Rough figures, taken from calculations and perturbed at random.

For the work of adhesion W_ad for rigid separation for Al2O3 with an AgAl overlayer (remark: a learned potential made the glass), the approximate DFT (r2SCAN) value is 0.98 J/m2.
Our approximate hybrid DFT (HSE06) estimate of the segregation energy relative to bulk germanium for an interstitial Cl atom at the GaAs-on-Ge(001) interface (1.55×10¹⁴ per cm²) (remark: another sort of site lies lower) is -0.17 eV.
The approximate hybrid DFT (HSE06) number for the barrier to long-range migration in three dimensions of diffusion of interstitial chromium in cuprite Cu2O (Pn-3m, #224, q=+1, unpaired electrons: 5) (remark: The search reached its limit of time before it had tried every likely hop, so a lower path is likelier than usual; In HSE06, in the smaller cell, the end of a hop relaxed to below the form that HSE06's barrier counts from, so that barrier may be too low by about 0.2 eV) is 0.66 eV.
The charge-state transition level (+2/+1) referenced to the VBM obtained with approximate hybrid DFT (HSE06) for Se on Si's site next to Sn on Si's site in diamond cubic Si (Fd-3m) is 0.78 eV.
